Surrogate-model predictions

tetragonal RbN3 (100)/orthorhombic Li2PdO2 (001)
functional: estimated r²SCAN+rVV10
work of separation: 0.53 J/m^2

rhombohedral Y2C (0001)/D03 LaMg3 (110)
functional: estimated r²SCAN+rVV10
work of separation: 1.73 J/m^2

rhombohedral LaCuO3 (11-20)/cubic CaSe (100)
functional: estimated r²SCAN+rVV10
remark: this method failed a lab check: work of separation
work of separation: 1.18 J/m^2

P63/mmc Re(10-11) on P6/mmm SrAg5(0001)
functional: estimated r²SCAN+rVV10
work of separation: 3.06 J/m^2

P-3m1 MgBr2(0001) on Cmme Pb2OClF(001)
functional: estimated r²SCAN+rVV10
work of separation: 0.2 J/m^2

Pnma SrY2O4(001) on R3m GeTe(11-20)
functional: estimated r²SCAN+rVV10
work of separation: 0.8 J/m^2

hexagonal Pd2Si (10-10)/hexagonal LaCu2 (10-11)
functional: estimated r²SCAN+rVV10
work of separation: 2.67 J/m^2

hexagonal Zr (0001)/cubic Fe3O4 (110)
functional: estimated r²SCAN+rVV10
work of separation: 3.85 J/m^2

monoclinic Ta2Te3 (20-1)/tetragonal MgF2 (101)
functional: estimated r²SCAN+rVV10
remark: this method failed a lab check: work of separation
work of separation: 0.25 J/m^2

fcc Pt (111)/orthorhombic perovskite SrRuO3 (010)
functional: estimated r²SCAN+rVV10
work of separation: 2.24 J/m^2

β-Mo2N (101)/cubic NiAl (110)
functional: estimated r²SCAN+rVV10
work of separation: 3.96 J/m^2

β-BaO2H2 (001)/wurtzite-stannite Cu2MgSiSe4 (010)
functional: estimated r²SCAN+rVV10
work of separation: 0.39 J/m^2